Source of all values: a machine-learned model estimating the named method's output, not calculations or measurements. Some random noise has been added.

According to ML-HSE06, the association energy (neutral pair from neutral constituents, > 0 is attractive) for the germanium-chlorine pair (Ge_C–Cl_i) in cubic diamond (carbon) equals 2.0 eV.
According to ML-HSE06, the binding energy (isolated defects minus complex) for neutral pair from neutral constituents for Ge on In's site next to interstitial H in InGaZnO4 (P2/m, an ordered alloy) equals 0.2 eV.
For the Cu-Ta pair (Cuᵢ–Taᵢ) in rutile tin dioxide (P4₂/mnm, No. 136), the ML-HSE06 binding energy E_b (neutral pair from neutral constituents, energy released on pairing) is 0.0 eV.
This section concerns interstitial C next to interstitial N in wurtzite GaN (P63mc), whose binding energy of the complex (neutral defects, energy released on pairing) in ML-HSE06 is 2.52 eV.
The value we adopt for the ML-HSE06 complex binding energy (neutral pair from neutral constituents, energy cost of separating the pair) of Cd on Cu's site next to interstitial Cu in Cu2O (Pn-3m) is 0.46 eV.
As for Li on Al's site next to interstitial Mo in rhombohedral LaAlO3 (R-3c), the binding energy of the complex (neutral defects, positive if bound) with ML-HSE06 comes out at about 7.4 eV.
Checked the ML-HSE06 association energy (energy released on pairing) for neutral defects for a pair made of Br replacing S and Ga replacing Mo (Br_{S}–Ga_{Mo}) in 2H-molybdenum disulfide and got 1.9 eV.
For reference, the ML-HSE06 binding energy of the complex for neutral defects (> 0 is attractive) for a silver–scandium defect pair (Ag_Sc–Sc_i) in C-type Sc2O3 is 7.4 eV.
Within the ML-HSE06 approximation, the Eb for neutral defects (energy released on pairing) for the scandium-magnesium pair (Sc_i–Mg_B) in cubic boron monoarsenide takes the value 3.2 eV.
Method: ML-HSE06; property: E<sub>b</sub> (> 0 is attractive) for neutral pair from neutral constituents; structure: Br on O's site next to Se on O's site in rutile GeO2 (P42/mnm); value: about -0.24 eV.
System: the complex formed by a cobalt interstitial and a vanadium interstitial in monoclinic ZrO₂ (#14); functional: ML-HSE06; binding energy (positive if they attract) (between neutral defects): about -0.1 eV.
For Cd_C–Ru_C in cubic C (Fd-3m), the ML-HSE06 E_b (> 0 is attractive) for neutral pair from neutral constituents is 0.1 eV.
ML-HSE06 puts the binding energy (positive if they attract) (between neutral defects) for a Zr interstitial adjacent to a substitutional vanadium impurity at the Sn site in tetragonal tin monoxide at -0.1 eV.
Note on Fe on Si's site next to Sb on Si's site in beta-Si3N4 (P63/m): association energy for neutral defects (positive means attraction) with ML-HSE06 is 4.7 eV.
Within ML-HSE06, the binding energy (positive if they attract) (between neutral defects) for the complex formed by a substitutional sodium impurity at the lanthanum site and a substitutional palladium impurity at the lanthanum site in A-lanthanum(III) oxide comes to -0.6 eV.
